Ca1 Ir1 Se3 [P6322], (10-10) face / ML-r2SCAN meta-GGA / scalar surface stress ½ Tr f (positive if tensile) 0.2 N/m
Mn5 W2 [R-3m] / ML-r2SCAN meta-GGA / Debye temperature TD 422 K
Pd2 Si2 Tb1 [I4/mmm] / ML-r2SCAN meta-GGA / imaginary part of the dielectric constant at a wavelength of 633 nm 11
Ca2LaZn3 [Cmmm] / ML-r2SCAN meta-GGA / T_vis of a 10 nm film 30 %
Ba10 Ga2 Rh5 Ti3 [R3m] / ML-r2SCAN+rVV10 / reflectivity for light of wavelength 633 nm 46 %
Fe3 Se4 Te3 Y3 [R3m] / ML-r2SCAN+rVV10 / reflectivity for light of wavelength 450 nm 31 %
Au1 Ni3 [I4/mmm] / ML-r2SCAN meta-GGA / B 189 GPa
Ag1 Sc1 Sn1 Zn1 [Pmmm] / ML-r2SCAN meta-GGA / ε″ (interband, 2 eV) 19
C1 In2 P1 Ti4 [P-3m1] / ML-r2SCAN meta-GGA / ratio of absorption cross-section to particle volume for a small sphere suspended in water at wavelengths of 400 to 700 nm 14 μm²/μm³
Al5 Cd1 Co2 Sr4 Zn2 [P-6m2] / ML-r2SCAN+rVV10 / total solar absorptance of an opaque surface 43 %
Cu(001)–ReB2(10−10) interface / ML-r2SCAN+rVV10 (remark: this method failed a lab check) / work of adhesion (capped at twice the metal surface energy) 4.0 J/m²
Ca7 Mg2 P6 [F-43m] / ML-HSE06 hybrid DFT / optical anisotropy Δn 0.01